Surrogate-model predictions

- orthorhombic Sr2In2O5 (100) covered by rhombohedral KNdS2 (10-14): surrogate r²SCAN+rVV10 work of separation 1.2 J/m²
- Fm-3m Al(100) on Fd-3m LaPt2(111): surrogate r²SCAN+rVV10 work of separation 2.86 J/m²
- orthorhombic calcium stannate (100) covered by rhombohedral BiAlO3 (11-20): surrogate r²SCAN+rVV10 work of separation 2.96 J/m²
- cubic strontium sulfide (100) covered by cubic trivanadium silicide (100): surrogate r²SCAN+rVV10 (remark: this method failed a lab check: work of separation) work of separation 1.03 J/m²
- cubic ErMg (100) covered by tetragonal Zr5Te4 (110): surrogate r²SCAN+rVV10 work of separation 1.7 J/m²
- hexagonal Ti2GaC (0001) covered by cubic cobalt monosilicide (100): surrogate r²SCAN+rVV10 work of separation 4.57 J/m²
- hexagonal PtSn (10-11) covered by tetragonal iron platinum (001): surrogate r²SCAN+rVV10 work of separation 3.24 J/m²
- silicon carbide (110) (F-43m) covered by hexagonal trititanium aluminide (10-10): surrogate r²SCAN+rVV10 (remark: this method failed a lab check: work of separation) work of separation 3.94 J/m²
- trigonal titanium disulfide (0001) covered by cubic potassium telluride (111): surrogate r²SCAN+rVV10 work of separation 0.37 J/m²
- orthorhombic YCuS2 (100) covered by tetragonal AgLaOS (001): surrogate r²SCAN+rVV10 work of separation 0.98 J/m²
- P-31m Ta2N(10-10) on P21212 Pd7Se4(100): surrogate r²SCAN+rVV10 work of separation 3.58 J/m²
- P63/mmc MoSe2(0001) on I-42d AgGaS2(101): surrogate r²SCAN+rVV10 work of separation 0.32 J/m²
- nickel (001) deposited on monoclinic tungsten trioxide-type tungsten trioxide (001): surrogate r²SCAN+rVV10 (remark: this method failed a lab check: a work of adhesion's change between two substrates) work of separation 1.16 J/m²
- tetragonal tin monoxide (001) covered by orthorhombic ZrGeTe4 (010): surrogate r²SCAN+rVV10 work of separation 0.25 J/m²
- CuZn (110) deposited on CuAl2-type dimolybdenum boride (101): surrogate r²SCAN+rVV10 (remark: this method has passed no lab check, and failed one on pairs that react) work of separation 3.5 J/m²
- cubic nickel monoaluminide (110) covered by tetragonal zirconium monosulfide (001): surrogate r²SCAN+rVV10 work of separation 0.97 J/m²
- cubic MgPd (111) covered by cubic HfRu (111): surrogate r²SCAN+rVV10 work of separation 4.5 J/m²
- I-4 Zr3Te(110) on P63/mmc Hf(0001): surrogate r²SCAN+rVV10 work of separation 3.84 J/m²
- cubic iridium triarsenide (100) covered by tetragonal Cu2ZnSiTe4 (001): surrogate r²SCAN+rVV10 work of separation 0.7 J/m²
- rhombohedral bismuth (0001) covered by cubic FeCo (110): surrogate r²SCAN+rVV10 work of separation 1.36 J/m²
- Pnnm CuSe2(001) on Cmcm BaZnOS(110): surrogate r²SCAN+rVV10 (remark: this method failed a lab check: work of separation) work of separation 0.74 J/m²
- cubic rubidium iodide (110) covered by tetragonal magnesium fluoride (110): surrogate r²SCAN+rVV10 work of separation 0.37 J/m²
- hexagonal magnesium telluride (10-10) covered by tetragonal ditantalum silicide (112): surrogate r²SCAN+rVV10 (remark: this method failed a lab check: work of separation) work of separation 1.62 J/m²
- orthorhombic AlInN2 (010) [wurtzite (10-10)] covered by hexagonal dysprosium (0001): surrogate r²SCAN+rVV10 (remark: this method failed a lab check: work of separation) work of separation 3.23 J/m²